crystal, symmetry, system, method, remark, result
P6/mmm ThIr5(0001) on P63/mmc MoS2(0001), -, -, ML-r2SCAN+rVV10 with HSE06 band edges, this method failed a lab check, EF − Ev at the interface 0.82 eV
Mg3ZnSe4, P-43m, -, ML-r2SCAN + SOC, -, spin-orbit-induced spin splitting in the valence band 0.00 meV
La6In5Al, Cmmm, -, ML-r2SCAN, -, absorptive part of the interband relative permittivity at 1.5 eV 36.0
BeCdSeS, P3m1, -, ML-r2SCAN, -, electron effective mass in the ab plane 0.216 m_0
Ba2AsO4Cl, Pbcm, (010) surface, ML-r2SCAN, -, "estimated Eg,surf 4.59 eV"
TlKLi2Br4, P2/m, -, ML-r2SCAN+rVV10 shifted to the HSE06 gap, -, long-wavelength birefringence 0.044
Mn(TcO)2(SO4)2, P21/c, -, ML-r2SCAN+U, -, hole DOS mass mdh 9.1 m_0
In6SnS11, P1, -, ML-r2SCAN+rVV10, -, modulus of elasticity in tension 42.3 GPa
CuHfSnSe4, Imma, -, ML-r2SCAN, -, universal anisotropy 0.33
YInTe3, P21/m, at T = 300 K, ML-r2SCAN+rVV10, -, median group velocity of heat-carrying phonons 1.37 km/s
Ba3Pb2VO9, C2/m, -, ML-r2SCAN+U and HSE06, -, normal-incidence reflectivity from ε∞ 0.173
BaCaPt2P2, P-3m1, -, ML-r2SCAN, -, B/G 2.35
In4Hf3O12, P-1, -, ML-r2SCAN, -, estimated Eg (direct) 2.95 eV
Li4ThTe4, P-3m1, at T = 300 K, ML-r2SCAN, -, thermal diffusivity α (lattice only) 2.56 mm²/s
MgNiZrO4, Imma, -, ML-HSE06, -, estimated fundamental gap including spin–orbit effects 4.50 eV
HAl5N8, F-43m, -, ML-r2SCAN, -, modulus of elasticity in tension 377 GPa
La2Ca15Al2, R-3m, -, ML-r2SCAN, -, B/G 1.68
Mg5MnNi3Ag, I-4m2, -, ML-r2SCAN, -, "ħω_p,min 4.78 eV"
Y2IrP, Amm2, -, ML-r2SCAN, -, imaginary permittivity ε″ at 633 nm 17.3
Co10TiB3, Fm-3m, -, ML-r2SCAN, -, Debye temp. 519 K
Y3Pd3Te, C2/m, -, ML-r2SCAN, -, absorptive part of the interband relative permittivity at 1.5 eV 17.4
Ca3Cr2Ge2S10, P63, -, ML-r2SCAN+rVV10, -, incompressibility K 44 GPa
SrGa2Te4, Fddd, -, ML-r2SCAN shifted to the HSE06 gap, -, constringence 8.2
Gd10NpSe2O20, P1, at T = 300 K, ML-r2SCAN, -, median mean free path (MFP) of heat-conducting phonons 49 nm